a-Si18.2Al15.3Sc2.9O63.6
functional: ML-r2SCAN+rVV10
remark: a learned potential made the glass
density: 2.66 g/cm³

a-AsSbP (atomic ratio As:Sb:P = 16:44:40)
functional: ML-r2SCAN+rVV10
remark: a learned potential made the glass
density: 4.95 g/cm³

FeLaP metallic glass (atomic ratio Fe:La:P = 38:25:37)
functional: ML-r2SCAN
remark: a learned potential made the glass
density: 5.98 g/cm³

a-Al12.2La9.9Hf9.2Y6.9O61.8
functional: ML-r2SCAN+rVV10
remark: a learned potential made the glass
density: 6.06 g/cm³

WZrCr metallic glass (atomic ratio W:Zr:Cr = 60:21:19)
functional: ML-r2SCAN
remark: a learned potential made the glass
density: 13.76 g/cm³

a-AlSiB (atomic ratio Al:Si:B = 53:15:32)
functional: ML-r2SCAN
remark: a learned potential made the glass
density: 3.44 g/cm³

a-Zn27.3Bi18.2O54.5
functional: ML-r2SCAN+rVV10
remark: a learned potential made the glass
density: 7.20 g/cm³

a-GeSbSe (atomic ratio Ge:Sb:Se = 13:19:68)
functional: ML-r2SCAN+rVV10
remark: a learned potential made the glass
density: 4.68 g/cm³

amorphous Al54B29Cu17 oxide
functional: ML-r2SCAN+rVV10
remark: a learned potential made the glass
density: 3.14 g/cm³

a-Si24Al5.5Ge4.8O65.8
functional: ML-r2SCAN+rVV10
remark: a learned potential made the glass
density: 2.50 g/cm³

amorphous P38Ge28Hf28Zn6 oxide
functional: ML-r2SCAN+rVV10
remark: a learned potential made the glass
density: 4.60 g/cm³

amorphous Ta46Al29Mo18Si7 oxide
functional: ML-r2SCAN+rVV10
remark: a learned potential made the glass
density: 5.67 g/cm³

amorphous Si75Ti10Al8B7 oxide
functional: ML-r2SCAN+rVV10
remark: a learned potential made the glass
density: 2.32 g/cm³

a-Ta16.5Te14.1O69.4
functional: ML-r2SCAN+rVV10
remark: a learned potential made the glass
density: 6.57 g/cm³

a-SbTeSeS (atomic ratio Sb:Te:Se:S = 29:36:30:5)
functional: ML-r2SCAN+rVV10
remark: a learned potential made the glass
density: 5.44 g/cm³

a-Sr39.5Zr7O53.5
functional: ML-r2SCAN+rVV10
remark: a learned potential made the glass
density: 4.53 g/cm³

a-Al29.1Hf6.7Sr3.5O60.6
functional: ML-r2SCAN+rVV10
remark: a learned potential made the glass
density: 4.58 g/cm³

a-SbTeSe (atomic ratio Sb:Te:Se = 13:41:46)
functional: ML-r2SCAN+rVV10
remark: a learned potential made the glass
density: 5.28 g/cm³

a-Zr26.9Al4.4P2.4O66.3
functional: ML-r2SCAN+rVV10
remark: a learned potential made the glass
density: 5.03 g/cm³

a-TaAsS (atomic ratio Ta:As:S = 58:13:29)
functional: ML-r2SCAN+rVV10
remark: a learned potential made the glass
density: 11.82 g/cm³

a-Ta24Al4Y2.4O69.6
functional: ML-r2SCAN+rVV10
remark: a learned potential made the glass
density: 7.02 g/cm³

WAl metallic glass (atomic ratio W:Al = 81:19)
functional: ML-r2SCAN
remark: a learned potential made the glass
density: 15.90 g/cm³

CoLaCuSi metallic glass (atomic ratio Co:La:Cu:Si = 67:9:8:16)
functional: ML-r2SCAN
remark: a learned potential made the glass
density: 7.66 g/cm³

a-GeSbSeS (atomic ratio Ge:Sb:Se:S = 5:24:21:50)
functional: ML-r2SCAN+rVV10
remark: a learned potential made the glass
density: 3.89 g/cm³